Surrogate-model predictions

According to surrogate HSE06, a nearest-neighbor pair of interstitial Cr and substitutional Ti on the Al sublattice in alpha-Al2O3 (R-3c) (remark: shallow levels aren't counted) has a transition level above valence band (+4/+3) of 1.13 eV.
At the ML-estimated HSE06 level, the Be_Si-Sc_Si pair in α-quartz SiO2 (remark: shallow levels aren't counted) shows a ε(+1/0) above the valence band maximum of 0.31 eV.
According to ML-r2SCAN, interstitial Zr atoms with charge +4 in ZnS (F-43m) (zinc-blende) has a long-range migration barrier of 1.82 eV.
According to ML-predicted HSE06, Ga on the P site paired with a H atom at an interstitial site in cubic InP (F-43m) (remark: shallow levels aren't counted) has a location of ε(+2/+1) above the valence band edge of 0.07 eV.
At the ML-HSE06 level, the C_N-Zr_Si pair in β-Si3N4 (remark: shallow levels aren't counted) shows a ε(+1/0) − E_V of 1.27 eV.
At the ML-predicted HSE06 level, one Be atom in place of a host Ga atom next to an extra Co atom between lattice sites in wurtzite GaN (P63mc) shows an energy lowering upon pairing, Be_Ga(-1) + Co_i(+1) → Be_Ga–Co_i(0) of 1.15 eV.
At the ML-HSE06 level, the Be_Hf-V_Hf pair in monoclinic HfO2 shows a binding energy of the pair in charge state -2 of 1.1 eV.
According to ML-HSE06, the C vacancy beside Bi replacing a C atom in 3C-SiC (remark: shallow levels aren't counted) has a ε(+2/+1) referenced to the valence band edge of 1.21 eV.
According to ML-estimated HSE06, the Mn interstitial immediately neighbouring a single C interstitial in C (Fd-3m) (remark: shallow levels aren't counted) has a position of the +1/0 level above the VBM of 3.15 eV.
At the surrogate r2SCAN level, mobile interstitial Zn carrying total charge 0 in monoclinic ZrO2 shows a migration enthalpy of 2 eV.
According to ML-HSE06, I hopping via vacancies in TiO2 (I41/amd) (anatase, on O's site, paired with a vacancy of O, charge +3) has a migration enthalpy of 2.29 eV.
At the estimated HSE06 level, the C_F-Cl_i complex in fluorite CaF2 shows a pair binding energy for a Fermi level at the conduction band's bottom of -0.32 eV.